Properties predicted by machine learning for real and hypothetical materials

We ran ML-r2SCAN meta-GGA on the zirconium titanium carbide ZrTi₂C₆ (#229) and found that its second-order elastic constant C44 is 97.6 GPa. When C₁₄H₁₆N₈O₄Pt (#2) is calculated with ML-r2SCAN + SOC, the r2SCAN E_g w/ SOC is 2.54 eV. When Ag₄Ba₂BiIn₅Sn (#65) is calculated with ML-r2SCAN+rVV10, the ratio of bulk modulus to shear modulus is 2.88. When K4As3 (Cmcm) is calculated with ML-r2SCAN+rVV10, the shear sound velocity is 2.04 km s⁻¹. We ran ML-r2SCAN meta-GGA on Sc₂WCu₃ intermetallic (#164) and found that its DOS at the Fermi level is 0.65 per eV per atom. We ran ML-r2SCAN meta-GGA on a neutral N vacancy in CaTiN (P4/nmm) (N-rich) and found that its ΔE_f without atomic relaxation is 4.46 eV. We ran ML-r2SCAN meta-GGA on the calcium tantalum oxide Ca₂Ta₂O₇ (#36) and found that its polaron binding energy E_pol (electron) is 248 meV. We ran ML-r2SCAN meta-GGA on Ti3AuMg2 (P4/mmm) and found that its estimated band gap with SOC is 0.00 eV. We ran ML-r2SCAN+rVV10 on K4NpPu3S8 (R-3m) and found that its energy difference between the first and second conduction bands is 0.01 eV. When a Rh₃Se₈/AlGaSb₂ (001) stack is calculated with ML-r2SCAN with HSE06 band edges (remark: this method failed a lab check), the p-type SBH is 0.33 eV. We ran ML-r2SCAN meta-GGA on Nb₁₂RhGa₃ intermetallic (#47) and found that its absorptive part of the interband relative permittivity at 5 eV is 10.8. We ran ML-r2SCAN meta-GGA on BiW3O10F (Cm) (at 300 K) and found that its thermal-conductivity-weighted median phonon lifetime is 2.37 ps. We ran ML-r2SCAN meta-GGA on Mn₃Cr₃Ga₂Fe intermetallic (#189) and found that its Θ_D is 418 K. When TiIr₅Zn₆ intermetallic (#71) is calculated with ML-r2SCAN meta-GGA, the imaginary part of the dielectric function at 633 nm is 25.3. We ran ML-r2SCAN+rVV10 on the potassium tin oxide K₂SnO₂ (#2) and found that its energy of cohesion is 3.79 eV/atom. When BiSe₃Si (#148) is calculated with ML-r2SCAN+rVV10 shifted to the HSE06 gap, the RI at 589 nm is 3.94.